Surrogate-model predictions

According to ML-estimated r2SCAN+rVV10, P63/mmc Be(0001) on R-3m BaGeF6(10-10) (remark: this method failed a lab check: work of separation) has a separation work of 0.42 J/m2.
According to ML-estimated r2SCAN+rVV10, the Pt3Si(10-1) [C2/m]/potassium hexafluorosilicate (110) [Fm-3m] interface (remark: this method failed a lab check: work of separation) has a separation work of 0.46 J/m2.
According to ML-estimated r2SCAN+rVV10, the niobium digermanide (0001) [P6_222]/aluminum(111) [Fm-3m] interface has a separation work of 2.89 J/m2.
According to ML-estimated r2SCAN+rVV10, the Hf2Ge(101) [I4/mcm]/chromium disilicide (10-10) [P6_222] interface (remark: this method failed a lab check: work of separation) has a separation work of 4.25 J/m2.
At the ML-estimated r2SCAN+rVV10 level, the aluminum arsenate (10-12) [P3_121]/alumina(01-12) [R-3c] interface shows a separation work of 1.37 J/m2.
According to ML-estimated r2SCAN+rVV10, Fd-3m Ge(110) on Pnnm FeAs2(010) has a separation work of 1.39 J/m2.
According to ML-estimated r2SCAN+rVV10, the calcium hydride iodide (001) [P4/nmm]/zinc selenide (100) [F-43m] interface has a separation work of 0.31 J/m2.
According to ML-estimated r2SCAN+rVV10, Al3Sc(111) deposited on Si-terminated X1 oxyorthosilicate-structured lanthanum oxyorthosilicate (010) (remark: this method failed a lab check: a work of adhesion's change between two substrates) has an ideal work of separation (W_sep) of 0.97 J/m2.
At the ML-estimated r2SCAN+rVV10 level, the B13C2(0001) [R-3m]/Nb2AlC(0001) [P6_3/mmc] interface shows a separation work of 5.6 J/m2.
According to ML-estimated r2SCAN+rVV10, the YIr2(111) [Fd-3m]/beryllium selenide (110) [F-43m] interface (remark: this method failed a lab check: work of separation) has a separation work of 1.72 J/m2.
According to ML-estimated r2SCAN+rVV10, Pnnm NiSb2(010) on F-43m ZnTe(110) (remark: this method failed a lab check: work of separation) has a separation work of 0.44 J/m2.
At the ML-estimated r2SCAN+rVV10 level, Pa-3 PdAs2(110) on Fm-3m Co2MnSn(100) shows a separation work of 3 J/m2.